Properties predicted by machine learning for known or invented materials:

| Crystal | Space group | Method | Predicted least direct gap [eV] |
|---|---|---|---|
| Y2MnSi3MoO12 | P-1 | ML-HSE06 | 2.50 |